# Neural-network predictions for known or invented materials (not calculations)

La1 O8 S2 Tl1 (R-3m, #166)
functional: ML-DFT-r2SCAN
remark: without LO-TO splitting
highest phonon wavenumber at q = 0 (without LO–TO splitting): 1201 cm⁻¹

Pd3 S4 Si1 (C2, #5)
functional: ML-DFT-HSE06
predicted band-gap energy: 1.06 eV

melt-quenched amorphous Sn36Te64
functional: ML-DFT-r2SCAN
remark: a learned potential made the glass
DC dielectric constant: 41.0

Sn5 Te8 Zn2 (R-3m, #166), neutral Te vacancy defect (Vac_Te), Te-rich
functional: ML-DFT-r2SCAN
defect formation enthalpy ΔHf: 1.09 eV

Pb(001) on top of NaCl(001) (rock salt structure)
functional: ML-r²SCAN+rVV10
remark: this method failed a lab check
ideal work of separation (W_sep): 0.22 J/m^2

Cr2 Cs2 O7 (P-1, #2)
functional: ML-DFT-HSE06
ε∞: 2.69

melt-quenched amorphous 21.2Y2O3·32.7TiO2·32.7ZrO2·13.3SiO2
functional: ML-DFT-r2SCAN
remark: a learned potential made the glass
DC dielectric constant: 20.0

Nb2Se(001) on a Ba3SnO(110) substrate
functional: ML-r²SCAN+rVV10
remark: this method failed a lab check
separation work: 0.85 J/m^2

O7 Os1 Pr3 (Cmcm, #63)
functional: ML-DFT-HSE06
remark: 4f levels left out
predicted band-gap energy: 2.37 eV

MgGeP2 (I-42d), Bi on Ge's site
functional: ML-DFT-HSE06
remark: further charges may be stable
charge-state transition level (+/0) referenced to the VBM: 1.35 eV

Nb1 Rh3 (Pm-3m, #221)
functional: ML-DFT-r2SCAN
ρ(300 K): 8.2 micro-ohm cm

amorphous Si85Zr15 oxide
functional: ML-DFT-r2SCAN
remark: a learned potential made the glass
DC dielectric constant: 4.92